A fitted model's guesses

Compound, Symmetry, System, Method, Remark, Result
Ta3B4 on top of GaP (110), -, -, ML-r2SCAN, -, interface energy 1.55 J/m²
C6H4Cu2N4S2, "P21/c, #14", nitrogen self-interstitial, ML-r²SCAN with HSE06 band edges, further charges may be stable, transition level above valence band (0/-1) 1.32 eV
La2Te3, Pnma, "(101) surface, from the bulk band edges", ML-HSE06, -, ionization potential 5.19 eV
Rh (001)/VSi-terminated V3Si (001) (A15 structure) interface, -, -, ML-r²SCAN+rVV10, this method failed a lab check, work of separation 5.70 J/m²
Al0.125Ga0.875As0.8125P0.1875/AlxGa1−xAs (x = 0.6875) heterojunction on GaP(001), -, -, ML-HSE06 + spin-orbit coupling, this method failed a lab check, electron barrier from the first layer into the second -0.32 eV
Cu (001)/LaOCl (001) (matlockite structure) interface, -, -, ML-r²SCAN+rVV10 with HSE06 band edges, -, electron barrier 1.57 eV
KTa0.5Sb0.5O3/LaAlO3 on NaTa0.25Sb0.75O3(001), -, -, an ML model of a dielectric-dependent hybrid + spin-orbit coupling, this method failed a lab check, electron barrier from the first layer into the second 0.50 eV
CsTlZnB2O5, "P21/c, #14", at 300 K, ML-r2SCAN, -, isotopically pure lattice thermal conductivity 0.58 W/(m K)